According to ML-r2SCAN meta-GGA, Mg2Ag2Zn3 in C2/m has a bulk modulus of 76 GPa. According to ML-r2SCAN meta-GGA, BiTiS2 in No. 137 has a bulk modulus of 71 GPa. According to ML-r2SCAN meta-GGA, Zr4Co3Ni in No. 229 has a bulk modulus of 139 GPa. At the ML-DFT (PBEsol) level, Sc3Hf4Zr in Pmm2 shows a bulk modulus of 86 GPa. According to ML-r²SCAN+rVV10, KSbTe2 in R-3c has a bulk modulus of 29.3 GPa. According to ML-r2SCAN meta-GGA, Ti3W5Ru2 in P4/mmm has a bulk modulus of 258 GPa. According to ML-r²SCAN+D4, Rb2NTe2 in No. 166 has a bulk modulus of 14.4 GPa. At the ML-r2SCAN meta-GGA level, AsRu5 in No. 189 shows a bulk modulus of 294 GPa.